Compound	Space group	Method	Result
U2Co3Si3	Cmcm	ML-DFT-r2SCAN	real part of the dielectric function at 633 nm 3.9
Re2Y	P6_3/mmc	ML-DFT-r2SCAN	absorptive part of the interband relative permittivity at 2 eV 27.5
FeSi2Pt2	Cm	ML-DFT-r2SCAN	rms Fermi velocity ⟨v_F²⟩^(1/2) 3.87 ×10⁵ m/s
W3Rh3Ni4Ti4	Fm-3m	ML-DFT-r2SCAN	mean imaginary dielectric constant ε₂ due to interband transitions at wavelengths of 800 to 2500 nm 55.0
CuCaLiGeSe4	I-4	ML-DFT-r2SCAN	saturation magnetization 0.007 T
VMgLaBaO6	Pna2_1	ML-r2SCAN+SOC	electronic band gap at the r2SCAN+SOC level 2.61 eV
Sr2MnTeO6	P-1	ML-r2SCAN+U and HSE06	frequency of the strongest IR mode 553 cm⁻¹
Ca5Sr2Ba4	Pbam	ML-DFT-r2SCAN	absorptive part of the interband relative permittivity at 3 eV 2.69
ScSb3O14As2	R-3m	ML-r2SCAN+rVV10	Young's modulus 163 GPa
K2ZnCaF6	Ama2	ML-r2SCAN+U	hole DOS mass mdh 9.3 m0
Sc2MnSiIr2O10	Fddd	ML-r2SCAN+U	largest local moment 4.1 μ_B
CuNaPO4	Pnma	ML-r2SCAN+rVV10	largest local moment 0.70 μ_B